Rough figures, taken from calculations and perturbed at random

{"formula": "α-Al2O3", "case": "Cl on O's site next to a vacancy of O", "xc": "approximate HSE06", "distance of the +1/0 level below the conduction band [eV]": 1.04}